Surrogate-model predictions

ML-estimated hybrid DFT (HSE06) predicts that a defect pair of nitrogen substituting for oxygen and rhenium substituting for hafnium (NO–ReHf) in polar orthorhombic HfO₂ (Pca2₁, No. 29) (remark: shallow levels aren't counted) has a (2-/-) defect level above the top of the valence band of 4.85 eV.
ML-hybrid DFT (HSE06) gives Al on C's site next to Al on C's site in 4H-SiC (P63mc) a pairing energy (neutral defects, energy cost of separating the pair) of 0.99 eV.